compound	symmetry	case	theory	remark	(+/0) defect level above the top of the valence band [eV]
BeH(BH4)	I212121, no. 24	vacant H site	ML-r2SCAN with HSE06 band edges	further charges may be stable	3.50
Be2ZnSe2S	Cmc21, no. 36	Mg on the Be site	ML-HSE	further charges may be stable	0.01
Sm3Au3Bi4	I-43d, no. 220	Zr on the Sm site	ML-DD-RSH-CAM	further charges may be stable; 4f levels left out	0.68
AlSiO3	P-31m, no. 162	Cl on the O site	ML-HSE	further charges may be stable	4.58
KLuS2	R-3m	S vacancy	ML-HSE	further charges may be stable	2.80
CaSbAsO4	Pmna, no. 53	S on the O site	ML-HSE	further charges may be stable	0.66
InSiTe3	P63/mcm	Te vacancy	ML-DD-RSH-CAM	further charges may be stable	0.49
CaAg2SiSe4	I222	Sr on Ag's site	ML-HSE	further charges may be stable	0.78
rock salt-derived Mg2NbN3	C2/m, no. 12	interstitial Mg	ML-HSE	further charges may be stable	1.89
Y2TiO5	Pnma, no. 62	Mn on the Y site	ML-HSE	further charges may be stable	1.21
Mg2GeO4	Pnma	N on O's site	ML-HSE	further charges may be stable	1.06
Sn2(BF4)F3	P213, no. 198	interstitial F	ML-HSE	further charges may be stable	1.34
Sr2AgBiSe4	Fmm2, no. 42	antisite Sr on the Ag sublattice	ML-r2SCAN with HSE06 band edges	further charges may be stable	1.08
Ba2Bi2O7	Imma	Mn on Bi's site	ML-HSE	further charges may be stable	0.59
scheelite-type calcium selenate	-	Li at an interstitial site	ML-HSE	further charges may be stable	4.46
YNbO4 (yttrium niobate)	C2/c, no. 15	N on the O site	ML-HSE	further charges may be stable	1.87